Estimated by a model fitted to DFT

formula & functional & remark & work of interfacial separation [J/m2] \\
\hline
bcc K(111) deposited on MAX-phase Ti$_{2}$GaN(0001) & ML-predicted r2SCAN+rVV10 & - & 1.1 \\
antifluorite Ir$_{2}$P(110) deposited on β-Mo$_{2}$N(001) & ML-predicted r2SCAN+rVV10 & - & 3.4 \\
Pm-3m YPt3(100) on Fm-3m Co2MnSi(110) & ML-predicted r2SCAN+rVV10 & - & 4 \\
tetragonal CuGaSe$_{2}$(103) deposited on rhombohedral ZnSnF$_{6}$(01$\bar{1}$2) & ML-predicted r2SCAN+rVV10 & - & 0.4 \\
cubic AgCl(100) deposited on tetragonal BaWO$_{4}$(001) & ML-predicted r2SCAN+rVV10 & - & 0.7 \\
P6/mmm YGa2(10-11) on P6/mmm YCo5(10-10) & ML-predicted r2SCAN+rVV10 & - & 3.3 \\
tetragonal HfH$_{2}$(101) deposited on trigonal Ag$_{2}$F(10$\bar{1}$0) & ML-predicted r2SCAN+rVV10 & - & 2.5 \\
I4/mmm In(101) on Pnma CaSnO3(010) & ML-predicted r2SCAN+rVV10 & this method failed a lab check: work of separation & 1.1 \\